Surrogate-model predictions

| crystal | functional | ideal work of separation [J/m^2] |
|---|---|---|
| rhombohedral RbTmS2 (0001)/orthorhombic Sr2PdO3 (001) | estimated r2SCAN+rVV10 | 0.31 |
| tetragonal Mn3Ga (001)/C15 NdPt2 (110) | estimated r2SCAN+rVV10 | 3.4 |
| orthorhombic CoGe2 (110)/antiperovskite Ti3AlN (100) | estimated r2SCAN+rVV10 | 3.7 |
| L12 NbRh3 (100)/fluorite-type NiSi2 (111) | estimated r2SCAN+rVV10 | 4.31 |